These calculated values have been blurred a little, so none is exact.

Here the upper bound on the migration barrier (in all three dimensions) for migration of the Se_{S}–V_{S} pair in bulk 2H-molybdenum(IV) sulfide (q = 0) (remark: At the highest saddle the closed shell isn't the lowest electronic state; If the spin changes on the way, to 2 unpaired electrons, the barrier in r2SCAN could be as low as 2.49 eV; If the spin changes on the way, to 2 unpaired electrons, the barrier in HSE06 could be as low as 2.41 eV) is given by approximate r²SCAN as about 5.0 eV.
Here the segregation energy per defect for the S-decorated (10-11) grain boundary of Ru (interstitial site no. 2) is given by approximate LDA (Quantum ESPRESSO, on a learned potential's structure, mesh ang: 32) as about -1.5 eV.
Question: For N-site O complexed with Al-site Zn in wurtzite aluminium nitride (remark: at or just beyond a band edge in HSE06), what is the transition level above valence band (0/-2) in approximate r²SCAN? Answer: 5.3 eV.
Within the approximate r²SCAN approximation, the segregation energy (from the interior of Si) for carbon occupying the silicon site at the interface of GaP grown on (001)-oriented silicon (areal density 0.84 × 10¹⁴ cm⁻²) takes the value -0.39 eV.
Approximate r²SCAN | Al with Ba in solid solution (450 K) | free energy of segregation to grain boundaries | -2.27 eV
[approximate r²SCAN] The migration barrier (in all three dimensions) for Li migration by the interstitial mechanism in Cu2O (Pn-3m, cuprite, charge +1) is 0.02 eV.
The table lists the approximate dielectric-dependent hybrid + SOC hole barrier from the first layer into the second for the β-(In0.25Ga0.75)2O3/β-Al0.5In0.5GaO3 heterojunction, strained to β-In0.5Ga1.5O3 (−201) (remark: this method failed a lab check: barrier for holes) as -0.08 eV.
For a bilayer with GaS on top of ZrSe2, the electron barrier from the lower sheet into the upper at the approximate r2SCAN+rVV10 with HSE06 band edges level of theory is 1.72 eV.
For the transition level above valence band (+3/0) for Zn-site Mg complexed with O-site N in wurtzite zinc(II) oxide (P63mc, #186) (remark: the host may rearrange around Mg_Zn–N_O(+3)), the approximate PBE0 value is about 1.3 eV.
In this work, the transition level above valence band (0/-2) for a H interstitial defect complexed with a H interstitial defect in baddeleyite-type hafnium dioxide at the approximate HSE level is 4.3 eV.
Here the segregation energy at the deepest site for Mn in W at 400 K is given by approximate r²SCAN as -1.24 eV.
Estimated metastable transition level above valence band (+2/+1) for O-site N complexed with O-site N in anatase titania (remark: a level of N_O–N_O may be missing) (approximate r²SCAN): about 2.18 eV.
Result for Cl_i at the In0.5Al0.5As/In0.5Ga0.5As(001) heterointerface (areal density 1.44 × 10¹⁴ cm⁻²), approximate HSE level, segregation energy (from the interior of In0.5Ga0.5As): about -0.20 eV.
The approximate r²SCAN functional places the upper bound on the migration barrier (in all three dimensions) for migration of the Ag_{Ti}–V_{Ti} pair in C54 titanium disilicide at about 4.22 eV.
With exchange and correlation described by approximate r2SCAN (Ansatz, on a learned potential's structure, grain ang: 16, mesh ang: 40, relaxed ang: 10), the segregation energy per defect for a Σ3(112) grain boundary in W with Si for its tight atom is about -0.54 eV.
For the segregation energy at the deepest site for Nb in Co at 650 K, the approximate r²SCAN value is -1.1 eV.
Approximate r²SCAN predicts the partition energy (inside Si less inside Si0.75Ge0.25) for substitutional Sb on Ge or Si sites at the Si/Si0.75Ge0.25(001) heterointerface (areal density 1.66 × 10¹⁴ cm⁻²) (remark: the alloy is an ordered stand-in) to be about -0.09 eV.
When an Al vacancy in wurtzite aluminium nitride (remark: v_Al can rearrange into a lower defect) is treated with approximate PBE0, the transition level above valence band (-1/-2) is about 2.49 eV.
